compound & theory & remark & electron barrier [eV] \\
\hline
Ag(111) contact to LiRhO$_{2}$(0001) & ML-r2SCAN+rVV10 with HSE06 band edges & this method failed a lab check & 2.15 \\
Pm-3m RuAl(100) on Fm-3m CaSe(100) & ML-r2SCAN+rVV10 with HSE06 band edges & this method failed a lab check & 0.75 \\